These calculated values have been blurred a little, so none is exact

crystal	space group	system	method	(1+/2+) double donor level above the valence band [eV]
4H-silicon carbide	P63mc	aluminum–chlorine defect pair (AlSi–ClC)	approximate HSE06	2.6